Crystal, Symmetry, Method, Wavelength of the dip in reflectivity [nm]
ordered Hf1.5Ti0.5CS, I4/mmm, ML-DFT (r2SCAN), 434
Zr12Fe5Rh4N3, R-3m, ML-DFT (r2SCAN), 462
ZrRhAg2, I4/mmm, ML-DFT (r2SCAN), 557
Mn6Fe12Ni2Ir3Pt, R3m, ML-DFT (r2SCAN), 514
VMoB, Pnma, ML-DFT (r2SCAN), 462
CsHf6Cu6Ge6P5, P-6m2, ML-r2SCAN+rVV10, 586
SrAg5, P6/mmm, ML-DFT (r2SCAN), 590
Ta8AlV4Ga2Te12S12, P-6m2, ML-r2SCAN+rVV10, 540
AgGa2, Fm-3m, ML-DFT (r2SCAN), 634
Zr3Ni4Si2, C2/m, ML-DFT (r2SCAN), 450
Ta7Cu5TeS14, Pm, ML-DFT (r2SCAN), 571
Ca4Ge5Si2, P2/m, ML-DFT (r2SCAN), 552
SrSc6Te8, Fm-3m, ML-r2SCAN+rVV10, 666
Nb2GePt2, Immm, ML-DFT (r2SCAN), 500
Hf3MoZn2, Cmmm, ML-DFT (r2SCAN), 553
Gd3Mo2N6, I4/mmm, ML-DFT (r2SCAN), 656
LaPd2GaSi, P4/nmm, ML-DFT (r2SCAN), 428
Ca3Nb3Zn4Ge6Ru9, I-4m2, ML-DFT (r2SCAN), 512
ZrSc3Ti16N16, I4/m, ML-DFT (r2SCAN), 460
Ti2CrMg, P4/mmm, ML-DFT (r2SCAN), 511
Sc2RuB16, R3m, ML-DFT (r2SCAN), 589
SrZnCoAu3, Pmmn, ML-DFT (r2SCAN), 536
Y3Ru2Ge, P4/mmm, ML-DFT (r2SCAN), 434
Y2Ca6IrMn, Fm-3m, ML-DFT (r2SCAN), 464